Task: estimate the ML-r2SCAN result for Ta5RaK4O15 in P4/mmm, #123.
Answer: Young's modulus 305 GPa

Q: What does ML-r2SCAN give for Pt6PdCu in Fm-3m, #225?
A: The Young's modulus is 208 GPa.

Q: What does ML-r2SCAN give for SnGaAg2Sr in Imm2, #44?
A: The Young's modulus is 52 GPa.

Q: What does ML-r2SCAN give for Ca16GeSi7O32 in P1, #1?
A: The Young's modulus is 130 GPa.